Estimated by a model fitted to DFT

the L12 Ni3Si(111)/rhombohedral Bi2Te3(0001) interface was studied in estimated r²SCAN+rVV10 (remark: this method failed a lab check: work of separation), where its work of interfacial separation equals 1.29 J m-2.
Within estimated r²SCAN+rVV10, P-6m2 WC(10-11) on P63mc MgTe(10-10) (remark: this method failed a lab check: work of separation) is found to have a work of interfacial separation of 1.42 J m-2.
Within estimated r²SCAN+rVV10, the tetragonal Hf2Si(101)/cubic GeTe(100) interface (remark: this method failed a lab check: work of separation) is found to have a work of interfacial separation of 2.59 J m-2.
Within estimated r²SCAN+rVV10, Fm-3m Ir(111) on Cmcm YGe3(010) is found to have a work of interfacial separation of 4.16 J m-2.